A fitted model's guesses for possibly hypothetical materials (not first-principles results)

[ML-DFT-r2SCAN] amorphous Si63Zr20Co17 oxynitride with 46% N (remark: a learned potential made the glass): static relative permittivity ε_r = 10.7
[ML-DFT-r2SCAN] non-crystalline Ga21As15Se64 (remark: a learned potential made the glass): static relative permittivity ε_r = 12.0
[ML-DFT-r2SCAN] non-crystalline 92.3In2O3–7.7SnO2 (mol%) (remark: a learned potential made the glass): static relative permittivity ε_r = 16.0
[ML-DFT-r2SCAN] non-crystalline 46Al2O3–31Nb2O5–23TiO2 (mol%) (remark: a learned potential made the glass): static relative permittivity ε_r = 15.4
[ML-DFT-r2SCAN] non-crystalline 54SnO2–46HfO2 (mol%) (remark: a learned potential made the glass): static relative permittivity ε_r = 16.2
[ML-DFT-r2SCAN] non-crystalline 56TiO2–44SiO2 (mol%) (remark: a learned potential made the glass): static relative permittivity ε_r = 10.9
[ML-DFT-r2SCAN] amorphous In52Zn25W17Ga6 oxide (remark: a learned potential made the glass): static relative permittivity ε_r = 16.2
[ML-DFT-r2SCAN] amorphous Sc78Fe22 oxynitride with 14% N (remark: a learned potential made the glass): static relative permittivity ε_r = 20.6
[ML-DFT-r2SCAN] amorphous Ta21Sb12Se62Te5 (remark: a learned potential made the glass): static relative permittivity ε_r = 20.0
[ML-DFT-r2SCAN] amorphous In86Zn9Fe5 oxide (remark: a learned potential made the glass): static relative permittivity ε_r = 15.9
[ML-DFT-r2SCAN] amorphous Ti97Si3 oxynitride with 22% N (remark: a learned potential made the glass): static relative permittivity ε_r = 33.5
[ML-DFT-r2SCAN] non-crystalline Zr46C54 (density 2.280 g/cm³) (remark: a learned potential made the glass): static relative permittivity ε_r = 17.5
[ML-DFT-r2SCAN] amorphous Al49Ba28Zr23 oxide (remark: a learned potential made the glass): static relative permittivity ε_r = 12.7
[ML-DFT-r2SCAN] non-crystalline 50La2O3–44Nb2O5–6Al2O3 (mol%) (remark: a learned potential made the glass): static relative permittivity ε_r = 22.0
[ML-DFT-r2SCAN] non-crystalline Si38H62 (density 2.019 g/cm³) (remark: a learned potential made the glass): static relative permittivity ε_r = 8.6
[ML-DFT-r2SCAN] non-crystalline La30H33C37 (density 2.136 g/cm³) (remark: a learned potential made the glass): static relative permittivity ε_r = 16.8